A fitted model's guesses for known or invented materials:

We ran ML-r2SCAN+rVV10 on Cu3Au (111) on BaWO4 (001) (remark: this method failed a lab check) and found that its separation work is 0.54 J/m^2.
We ran ML-r2SCAN+rVV10 on NaTaI6 (space group R-3) and found that its formation enthalpy is -0.72 eV/atom.
When ErAu2/Cd2SeTe (001) is calculated with ML-r2SCAN with HSE06 band edges (remark: this method failed a lab check; 4f levels left out), the Schottky barrier Φ_n is -0.26 eV.
We ran ML-DFT-r2SCAN on Sr2Ca4AlIn3Ge7 (space group P-3m1) and found that its K_0 is 48.5 GPa.
When Sr4HfGe3O12 (space group Im-3m) is calculated with ML-DFT-r2SCAN, the static ε_r is 26.9.
When CuNi2Se3 (space group Fdd2) is calculated with ML-DFT-r2SCAN, the formation enthalpy is -0.26 eV/atom.
When amorphous Mg48Sb45Ta7 oxynitride with 8% N is calculated with an ML model of a learned potential, the mass density (ρ) is 4.72 g/cm³.
We ran ML-DFT-HSE06 on Al3GeCN3 (space group Pm) and found that its estimated energy band gap is 4.50 eV.